A fitted model's guesses (not calculations)

| crystal | space group | system | functional | remark | result |
|---|---|---|---|---|---|
| Co₄BiB₄Os₃O₂₀ | I4mm, No. 107 | - | ML-r2SCAN+U | - | states at Fermi level with spin-orbit coupling 0.177 per eV per atom |
| Mg₄PtHf | F4̄3m, No. 216 | - | ML-DFT (r2SCAN) | - | cohesive energy 3.50 eV/atom |
| ScPd₃Cu₄ | I4/m, No. 87 | - | ML-DFT (r2SCAN) | - | rms Fermi velocity 5.68 ×10⁵ m/s |
| Fr₂Ag₂P₂S₆ | C2/m, No. 12 | - | ML-r2SCAN + spin-orbit coupling | - | valence spin splitting coefficient α 0.0000 eV Å |
| Sb(0001)/HfC(001) | - | - | ML-r2SCAN+rVV10 | - | spacing 2.69 Å |
| Ca₄La₄Ga₃Rh₂ | Immm, No. 71 | - | ML-DFT (r2SCAN) | - | Young's modulus 47.6 GPa |
| SrFe2Ir | R-3m | - | ML-DFT (r2SCAN) | - | permittivity at 633 nm (ε1) 2.7 |
| Ta₂Nb₄Ir₃Rh₃ | R3̄m, No. 166 | - | ML-DFT (r2SCAN) | - | predicted band gap with spin-orbit coupling 0.00 eV |
| BaIr2SrBi | Cm | - | ML-r2SCAN+rVV10 | - | hydrostatic bulk modulus 57 GPa |
| TiNb₃In₃GeO₁₆ | P1̄, No. 2 | - | ML-r2SCAN shifted to the HSE06 gap | - | refractive index at 589 nm (along c) 2.22 |
| Mg₄PdAg₅ | C2/m, No. 12 | - | ML-DFT (r2SCAN) | - | vibrational free energy (1000 K) -443 meV/atom |
| Pd₃Cu₂Bi₂ | C2/m, No. 12 | - | ML-DFT (r2SCAN) | - | reflectance (550 nm) 57.3 % |
| BeSiSbP | Cc, No. 9 | - | ML-DFT (r2SCAN) | - | Young's modulus 142 GPa |
| Ca₃RhIr₂ | Cmmm, No. 65 | - | ML-DFT (r2SCAN) | - | bulk over shear modulus 2.47 |
| YSF | Pmmn, No. 59 | at 300 kelvin | ML-r2SCAN+rVV10 | - | median speed (heat carriers) 2.83 km/s |
| CaMg₂B₆ | Immm, No. 71 | - | ML-DFT (r2SCAN) | - | cohesive energy 4.92 eV/atom |
| Zn₃In₂₂Ge₃As₂₆P₂ | I4̄2m, No. 121 | - | ML-DFT (r2SCAN) | - | cohesive energy 3.02 eV/atom |
| LaAu₂Al₄Sn | P4/nmm, No. 129 | - | ML-DFT (r2SCAN) | - | elastic constant (C44) 57.2 GPa |
| amorphous Sn77Si11Ni12 oxide | - | - | ML-r2SCAN+rVV10 | a learned potential made the glass | mean coordination of the cations 5.57 |
| LaPdGe | Pnma, No. 62 | - | ML-DFT-PBEsol | - | density 8.32 g/cm³ |
| Cs7KCo7NiO12 | C2 | - | ML-hybrid DFT (HSE06) | - | predicted band gap with spin-orbit coupling 2.55 eV |
| CaHI | P4/nmm, No. 129 | - | ML-r2SCAN+rVV10 | - | predicted least direct gap 3.90 eV |
| Ti₁₄Be₁₄In₃C₂₂ | P3̄m1, No. 164 | - | ML-DFT (r2SCAN) | - | volume 9.60 Å³ per atom |
| CoAlF6 | R-3 | - | ML-r2SCAN+U and HSE06 | - | refractive index 1.532 |